Estimates from a network trained on simulations for real and hypothetical materials.

crystal & space group & system & method & remark & result \\
\hline
Rh3Se8 & R-3m & - & ML-r2SCAN & - & shear modulus of elasticity 40.0 GPa \\
Li$_2$Cd$_2$AlV$_3$O$_{12}$ & Cc & (010) slab & ML-PBEsol & - & E$_{vac}$ − E$_{VBM}$ 7.13 eV \\
amorphous Al59Sb23Y18 oxide & - & - & ML-r2SCAN & a learned potential made the glass & estimated electronic band gap taking tail states into account 3.50 eV \\
Cs$_4$Cd$_2$GaVSe$_8$ & P-1 & at 300 kelvin & ML-r2SCAN & - & κ$_{lat}$ without phonon-isotope scattering 0.270 W/(m·K) \\
AuCr$_2$ & P6$_3$/m & (11-20) slab & ML-r2SCAN & - & γ$_{surf}$ 1.54 J/m^2 \\
BaAgScSe$_3$ & P2$_1$/m & vanadium substitutional on Sc & ML-HSE06 & further charges may be stable & E(0/-1) - E$_{VBM}$ 0.56 eV \\
AgCuGa$_2$Te$_2$Se$_2$ & P1 & - & ML-r2SCAN+rVV10 & - & isotope-pure κ$_{ph}$ at T = 300 K, averaged over directions (BTE, r2SCAN) 2.13 W/(m·K) \\
Sr2PrSbO6 & R-3 & - & ML-r2SCAN & - & hole effective mass 3.06 m_e \\
P-3m1 Ag2BaS2(10-11) on Fm-3m BaF2(111) & - & - & ML-r2SCAN+rVV10 with HSE06 band edges & - & valence band step from BaF$_2$ to Ag$_2$BaS$_2$ 4.46 eV \\
Ac$_2$Mg$_3$Ti$_2$N$_7$ & R3m & (0001) slab & ML-RPBE & - & ΔE_C (RPBE) 2.71 eV \\
Pm-3m CsBr(110) on Pm-3m BaSnO3(110) & - & - & ML-r2SCAN+rVV10 with HSE06 band edges & - & valence band step from BaSnO$_3$ to CsBr 0.12 eV \\
Mg$_8$Al$_4$SbAs$_3$N$_{16}$ & P1 & (001) slab & ML-r2SCAN & - & γ$_{surf}$ 1.56 J/m^2 \\